Neural-network predictions for materials that may not exist (not simulated directly):

ML-r²SCAN predicts that melt-quenched amorphous W₂₂.₉Al₃.₄O₇₃.₇ (remark: a learned potential made the glass) has a static relative permittivity of 9.6.
ML-r²SCAN gives amorphous Hf46Si36Zn18 oxynitride with 20% N (remark: a learned potential made the glass) a static relative permittivity of 13.3.
ML-r²SCAN predicts that melt-quenched amorphous Al₃₁.₄Li₁₆.₂O₄₇.₂N₅.₂ (remark: a learned potential made the glass) has a static relative permittivity of 8.2.
ML-r²SCAN predicts that melt-quenched amorphous Sn₁₃.₉Ti₁₂.₃W₅.₄O₆₈.₅ (remark: a learned potential made the glass) has a static relative permittivity of 17.6.